- melt-quenched amorphous Zn<sub>0.74</sub>Sn<sub>0.16</sub>Ge<sub>0.1</sub>O<sub>1.26</sub>: ML-r2SCAN+rVV10 (remark: a learned potential made the glass) Young's modulus 98 GPa
- melt-quenched amorphous Ni<sub>60</sub>O<sub>5</sub>P<sub>35</sub> (density 3.486 g/cm³): ML-r2SCAN+rVV10 (remark: a learned potential made the glass) Young's modulus 277 GPa
- melt-quenched amorphous AlLaO<sub>x</sub>N<sub>y</sub> (Al:La = 83:17, O:N = 53:47): ML-r2SCAN+rVV10 (remark: a learned potential made the glass) Young's modulus 154 GPa
- amorphous Ge23As14Sb21Te42: ML-r2SCAN+rVV10 (remark: a learned potential made the glass) Young's modulus 25.8 GPa
- melt-quenched amorphous Hf<sub>0.68</sub>Ta<sub>0.19</sub>Si<sub>0.13</sub>O<sub>2.095</sub>: ML-r2SCAN+rVV10 (remark: a learned potential made the glass) Young's modulus 125 GPa
- melt-quenched amorphous Zn<sub>0.3</sub>Ga<sub>0.25</sub>Sn<sub>0.23</sub>In<sub>0.22</sub>O<sub>1.465</sub>: ML-r2SCAN+rVV10 (remark: a learned potential made the glass) Young's modulus 111 GPa
- amorphous P62Si23Ni15 oxynitride with 64% N: ML-r2SCAN+rVV10 (remark: a learned potential made the glass) Young's modulus 151 GPa
- amorphous Si46Y25V16Mg13 oxide: ML-r2SCAN+rVV10 (remark: a learned potential made the glass) Young's modulus 86 GPa